{"formula": "GdSi3Se7", "sg": "P2/c", "xc": "ML-r2SCAN+rVV10", "isotropic average of the lattice thermal conductivity tensor at 300 K without isotopic disorder (phonon Boltzmann equation, r2SCAN meta-GGA) [W m-1 K-1]": 1.13}
{"formula": "Cd2MnTe3", "sg": "Imm2", "case": "temperature: 300", "xc": "ML-r2SCAN+rVV10", "isotropic average of the lattice thermal conductivity tensor at 300 K without isotopic disorder (phonon Boltzmann equation, r2SCAN meta-GGA) [W m-1 K-1]": 4.8}
{"formula": "BaS9", "sg": "C2", "xc": "ML-r2SCAN+rVV10", "isotropic average of the lattice thermal conductivity tensor at 300 K without isotopic disorder (phonon Boltzmann equation, r2SCAN meta-GGA) [W m-1 K-1]": 0.74}
{"formula": "LaSeP3", "sg": "Pna2_1", "case": "temperature: 300", "xc": "ML-r2SCAN", "isotropic average of the lattice thermal conductivity tensor at 300 K without isotopic disorder (phonon Boltzmann equation, r2SCAN meta-GGA) [W m-1 K-1]": 2.96}
{"formula": "K8ZnTl10", "sg": "P4/nnc", "case": "at 300 K", "xc": "ML-r2SCAN", "isotopically pure κph [W m-1 K-1]": 0.33}
{"formula": "half-Heusler HfRhBi", "case": "at 300 K", "xc": "ML-r2SCAN", "isotopically pure κph [W m-1 K-1]": 13.3}
{"formula": "SrMnN2", "sg": "Cmce", "case": "at 300 K", "xc": "ML-r2SCAN", "isotopically pure κph [W m-1 K-1]": 3.4}
{"formula": "Ca3BiP", "sg": "R-3c", "case": "at 300 K", "xc": "ML-r2SCAN+rVV10", "isotopically pure κph [W m-1 K-1]": 1.48}